We used a machine-learned model to estimate what the named method would give for every value below; these are not calculations or measurements. Some random noise has been added.

Checked the ML-estimated DFT-r2SCAN segregation energy (minimum dopant energy over interface sites minus its energy within the semiconductor) for an extra vanadium atom between lattice sites at the buried interface of NiGe-covered Si(111) (remark: an idealized interface) and got -1.76 eV.
Method: ML-estimated DFT-HSE06; property: pairing energy for neutral pair from neutral constituents (positive if bound); structure: the Nb-vacancy pair (Nbᵢ–V(Ga)) in GaP (gallium monophosphide); value: 5.1 eV.
For the tungsten interstitial at the boundary between Si(111) and a film of Ga (remark: an idealized interface), the interface segregation energy (referenced to the dopant inside the semiconductor, negative if the best interface site attracts it) at the ML-estimated DFT-r2SCAN level of theory is about -2.0 eV.
Modelling cerium-site calcium complexed with cerium-site chromium (Ca$_{\mathrm{Ce}}$–Cr$_{\mathrm{Ce}}$) in ceria (CeO$_2$) (Fm$\bar{3}$m) with ML-estimated DFT-HSE06, one finds that the pair binding energy (positive if bound) for neutral pair from neutral constituents is about 1.0 eV.
Entry for a substitutional manganese atom paired with a substitutional tin atom (MnGe–SnGe) in diamond-cubic germanium (No. 227): ML-estimated DFT-HSE06 complex binding energy for neutral pair from neutral constituents (> 0 is attractive) = 0.2 eV.
